Estimated by a model fitted to DFT

Formula & Functional & Remark & Result \\
\hline
P6/mmm LaZn5(11-21) on P42/mnm MoO2(001) & ML-estimated r2SCAN+rVV10 & - & interface separation energy 2.05 J m-2 \\
MoB2(10-11) [R-3m] grown on LaS(100) [Fm-3m] & ML-estimated r2SCAN+rVV10 & - & interface separation energy 2.38 J m-2 \\
Fm-3m Cu(111) on Fd-3m ZrW2(100) & ML-estimated r2SCAN+rVV10 & - & interface separation energy 3.95 J m-2 \\
V(110) on top of V2O5(001) & ML-estimated r2SCAN+rVV10 & this method failed a lab check: a work of adhesion's change between two substrates & work of interfacial separation per unit area 3.83 J m-2 \\
In2Si2O7(110) [C2/m] grown on BN(0001) [P63/mmc] & ML-estimated r2SCAN+rVV10 & - & interface separation energy 0.37 J m-2 \\
MoO2(001) [P42/mnm] grown on LaZn5(11-21) [P6/mmm] & ML-estimated r2SCAN+rVV10 & - & interface separation energy 1.97 J m-2 \\
Fm-3m RbF(100) on P21/m ZrSe3(001) & ML-estimated r2SCAN+rVV10 & - & interface separation energy 0.22 J m-2 \\
Pnnm Zr2Se(110) on Pm-3m LaZn(110) & ML-estimated r2SCAN+rVV10 & - & interface separation energy 2.05 J m-2 \\